Estimated by a model fitted to DFT

CuPN2 (100)/BaTe3 (100) interface; ML-predicted r2SCAN+rVV10; interface separation energy: 1.11 J/m^2